ML-r2SCAN+rVV10 gives one sulfur and one selenium atom with their lattice sites swapped in Mo2Se3S (P-6m2, hexagonal) (charge: 0) an E_f (close antisite pair) of -0.15 eV.